Estimates for ideal, clean interfaces

surrogate r2SCAN+rVV10 gives cubic ThGe(100) grown on cubic VN(100) a work of interfacial separation of 1.69 J m-2.

surrogate r2SCAN+rVV10 predicts that cubic LaPt<sub>2</sub>(111) grown on cubic Pd(100) has a work of interfacial separation of 3.95 J m-2.